A fitted model's guesses for possibly hypothetical materials (not simulated directly)

ML-r2SCAN meta-GGA run on AgCdF6In (P-31c), temperature: 300 K finished: κ_L (isotopically pure) = 1.1 W/(m K)
ML-r2SCAN+rVV10 run on Bi41Se59 glass (remark: a learned potential made the glass) finished: ρ = 6.6 g/cm^3
ML-r2SCAN meta-GGA run on Ni (I41/amd), dilute Sn solute finished: ΔH_sol (elemental solute reference) = 0.1 eV
ML-r2SCAN meta-GGA run on RuCd on top of a-HfSiO4 (remark: a learned potential made the glass; this method failed a lab check) finished: effective work function = 4.0 eV
ML-DFT (PBEsol) run on B7O5Ta6Ti3 (Cmmm) finished: modulus of rigidity = 165 GPa
ML-r2SCAN+rVV10 run on Zr0.65Ti0.19Si0.13Hf0.03O2 glass (remark: a learned potential made the glass) finished: energy of formation ΔE_f = -3.5 eV atom⁻¹
ML-r2SCAN+rVV10 with HSE06 band edges run on Sr2TiO4(001) (K2NiF4 structure)–Ni(001) interface finished: n-type SBH = 0.6 eV
ML-HSE06 hybrid DFT run on Bi24NbS48Tm7 (P1) (remark: 4f levels left out) finished: estimated bandgap = 1.3 eV
ML-r2SCAN meta-GGA run on Mg2SeS (Pmc21), temperature: 300 finished: isotope-pure κ_ph at T = 300 K, averaged over directions (BTE, r2SCAN) = 15 W/(m K)
ML-HSE06 hybrid DFT run on NiSbSc(110) slab (F-43m), from the bulk band edges finished: IP = 4.0 eV
ML-r2SCAN meta-GGA run on NaSr3Nb2Ni2AsO13 (P-1) finished: CBM effective mass = 2.3 mₑ
ML-r2SCAN with HSE06 band edges run on AlN (P63mc), Ti dopant on an Al site (Ti_Al) (remark: further charges may be stable) finished: (1+/0) level relative to the valence band maximum = 3.8 eV